Surrogate-model predictions

Q: What does ML-estimated HSE06 hybrid DFT give for a defect pair of a Cu substitutional on Zr and a Zr vacancy in baddeleyite (ZrO₂)?
A: The binding energy for (Cu(Zr)–V(Zr)) (q = -3) from Cu(Zr) (q = -2) + V(Zr) (q = -1) (energy released on pairing) is 0.98 eV.

Q: What does ML-predicted HSE06 hybrid DFT give for a defect pair of F in an interstitial position and Li in an interstitial position in baddeleyite-type HfO₂?
A: The binding energy for EF at the CBM (energy released on pairing) is 0.16 eV.

Q: What does estimated HSE06 hybrid DFT give for a defect pair of a P substitutional on Ga and a Ti substitutional on Ga in GaN?
A: The binding energy for EF at midgap (energy released on pairing) is -0.8 eV.

Q: What does ML-predicted HSE06 hybrid DFT give for a defect pair of a K substitutional on Al and a Li substitutional on Al in theta-Al₂O₃?
A: The binding energy for EF at the CBM (energy released on pairing) is -1.43 eV.

Q: What does surrogate HSE06 hybrid DFT give for a defect pair of a Sb substitutional on B and Fe in an interstitial position in h-BN?
A: The binding energy for (Sb(B)–Feᵢ) (q = -1) from Sb(B) (q = -1) + Feᵢ (q = 0) (energy released on pairing) is 2.31 eV.

Q: What does ML-HSE06 hybrid DFT give for a defect pair of a Ge substitutional on Si and a C vacancy in 3C-SiC?
A: The binding energy for (Ge(Si)–V(C)) (q = 0) from Ge(Si) (q = 0) + V(C) (q = 0) (energy released on pairing) is 0.45 eV.

Task: estimate the ML-predicted HSE06 hybrid DFT result for a defect pair of an Al substitutional and F in an interstitial position in C (Fd-3m, no. 227).
Answer: binding energy for neutral defects (energy released on pairing) 3.03 eV

Task: estimate the ML-HSE06 hybrid DFT result for a defect pair of a Bi substitutional and Cr in an interstitial position in Si.
Answer: binding energy for (Bi(Si)–Crᵢ) (q = +2) from Bi(Si) (q = +1) + Crᵢ (q = +1) (energy released on pairing) -0.31 eV